Estimated by a model fitted to DFT

estimated HSE06 gives substitutional Fe on the Ge site paired with the As-on-Ge substitution at nearest-neighbour distance in rutile GeO2 a E_B (neutral) of 2.98 eV.

ML-predicted HSE06 predicts that the La_Ga-Sn_Ga complex in zinc-blende GaAs (F-43m) has a binding energy (positive if they attract) (between neutral defects) of -0.01 eV.